Estimated by a model fitted to DFT

Crystal  Space group  Case  Functional  Migration barrier [eV]
silicon  Fd-3m, No. 227  diffusion of Si-site F via Si vacancies, diamond-cubic, q = +1  ML-predicted DFT (r2SCAN)  2.27